Rough figures, taken from calculations and perturbed at random.

For reference, the approximate r2SCAN with HSE06 band edges φBp for Ga/3C-SiC(110) (remark: this method failed its lab check) is 1.64 eV.
The Arrhenius activation energy for diffusion that approximate r²SCAN assigns to Zr migration by the vacancy mechanism in Ta (Im-3m, bcc, on Ta's site, paired with a vacancy of Ta) is 3.55 eV.
The VBM of PrSF relative to Pb2OClF for P4/nmm PrSF(001) on Cmme Pb2OClF(010) (remark: 4f levels left out), according to approximate r2SCAN+rVV10 with HSE06 band edges, is about 1.05 eV.
Q: What is the approximate HSE06 + spin-orbit coupling CBM of In0.3125Ga0.6875As0.8125P0.1875 relative to In0.6875Al0.3125P for the InAlP (In content 68.75%)/In0.3125Ga0.6875As0.8125P0.1875 heterojunction, coherently strained to (001)-oriented InP? A: -0.67 eV.
System: wide model 7 of the a-Ti0.50(Si,Ge)0.50/Si0.5Ge0.5 interface with Ga_Ge in plane 3 (site 5, first shell of 2 Ge and 2 Si); functional: approximate HSE06 (Ansatz, unrelaxed); bulk-to-site segregation energy: about -0.35 eV.
Evaluating the CBM of BaNiO3 relative to Sr3V2O8 for BaNiO3(10-10)/Sr3V2O8(0001) with approximate r2SCAN+rVV10 with HSE06 band edges gives about -2.37 eV.
Method: approximate r²SCAN; property: 3D migration barrier; structure: the Hf–vacancy pair moving on the Sc sublattice in bixbyite scandium(III) oxide (q=-2); value: 3.17 eV.
As for Ag(001) on RuO2(100) (rutile structure), the reversible work per unit area to separate the interface into two free surfaces with approximate r2SCAN+rVV10 comes out at about 1.28 J/m².
For the pair binding energy for neutral pair from neutral constituents (energy cost of separating the pair) of a complex of a B-on-Si substitution and a B-on-Si substitution in β-trisilicon tetranitride (remark: the host may rearrange around B_Si–B_Si(0)), approximate HSE06 yields 0.7 eV.
